{"formula": "MgZrIrIn", "sg": "F-43m", "case": "Fe on In's site, in the growth that favours it most", "xc": "ML-r²SCAN with HSE06 band edges", "remark": "further charges may be stable", "defect formation enthalpy with the Fermi energy at midgap [eV]": 0.73}
{"formula": "CuAl6Sc", "sg": "Fm-3m, No. 225", "xc": "ML-r²SCAN", "ΔH_f [eV per atom]": -0.20}